Crystal & Space group & Theory & Imaginary dielectric function ε_2 (interband only) at 0.75 eV \\
\hline
NaScNbCd2Ni2 & P-43m & ML-r2SCAN & 35 \\
Nd4YHgS3O3 & P-3m1 & ML-r2SCAN & 15 \\
HfPd2Zn2 & C2/c & ML-r2SCAN & 42 \\
Ca3Ni4Sn2P2 & P-3m1 & ML-r2SCAN & 19 \\
MgIn2Sn5 & Imm2 & ML-r2SCAN & 131 \\
Er2Sc2Al2Ni14P3 & R32 & ML-r2SCAN & 55 \\
Y4Sn4Bi4Pt3 & P-62m & ML-r2SCAN+rVV10 & 45 \\
La2PtGa7 & P-4m2 & ML-r2SCAN & 54 \\
AuRh5Al6 & Immm & ML-r2SCAN & 39 \\
Sr2RhPtAl & P4/nmm & ML-r2SCAN & 33 \\
Sc3Ni3Cu & Cmcm & ML-r2SCAN & 50 \\
Lu2Pd2Sn & P4/mbm & ML-r2SCAN & 46 \\
La5RhIn2 & Pbam & ML-r2SCAN & 47 \\
Sc2RhPd2Zn5 & P4/mbm & ML-r2SCAN & 57 \\
Sr2AlIn3Sn4 & P-4m2 & ML-r2SCAN & 21 \\
Ta2Ti21In7H10 & P4mm & ML-r2SCAN & 44 \\